{"compound": "Hf(0001)/rhombohedral CuAlO2(01-12) interface", "method": "ML-r²SCAN+rVV10 with HSE06 band edges", "remark": "this method failed a lab check", "electron Schottky barrier [eV]": 1.36}
{"compound": "Hf", "space_group": "P6/mmm", "system": "dilute Mn solute", "method": "ML-DFT (r2SCAN)", "solution enthalpy referenced to the pure solute element [eV]": 0.48}
{"compound": "crystalline Ba3TaN4/a-HfSiO4 stack", "method": "ML-DFT (r2SCAN)", "remark": "a learned potential made the glass", "work of separation W_sep without relaxation [J m-2]": 2.13}
{"compound": "Na7In3Se8", "space_group": "P-1", "system": "Na on Se's site, in the growth that favours it most", "method": "ML-r²SCAN+rVV10 with HSE06 band edges", "remark": "further charges may be stable", "formation energy with the Fermi level at midgap [eV]": 1.09}